# Learned estimates of DFT results

amorphous BScO3 on monolayer WSe2 / ML-r²SCAN with hybrid band edges (remark: a learned potential made the glass; this method failed a lab check) / electron barrier 1.97 eV